Provenance: each value below was estimated by a machine-learned model emulating the named method, and none was calculated or measured. Some random noise has been added.

The estimated HSE06 functional places the pairing energy (isolated neutral defects minus neutral pair, positive if bound) for a single As atom replacing Si paired with Zn on a host lattice site at nearest-neighbour distance in silicon at 1.90 eV.
According to estimated r2SCAN, the segregation energy (final minus initial energy as the dopant leaves the semiconductor interior for the best interface site) for S on the Si sublattice sitting between the Y film and the Si(111) surface (remark: an idealized interface) equals about -5.61 eV.
If you need the neutral-pair binding energy (positive when the pair is more stable than its separate neutral parts) for the V_Ga defect immediately neighbouring substitutional Ag on the Ga site in GaP, estimated HSE06 gives about 0.45 eV.
If you need the dopant segregation energy (positive if the dopant prefers the semiconductor interior to every interface site) for Gd3Si5 on SiGe(001) with Co at an interstitial site at the interface (remark: an idealized interface), estimated r2SCAN gives -2.9 eV.
